Surrogate-model predictions for materials that may not exist.

amorphous Sn70Zn17Al13 oxide was studied in ML-r²SCAN+rVV10 (remark: a learned potential made the glass), where its ρ equals 6.2 g/cm^3.

Within ML-r²SCAN0, BaLaTi2O5N in Pmc21 is found to have an electronic part of the relative permittivity (εel) of 5.3.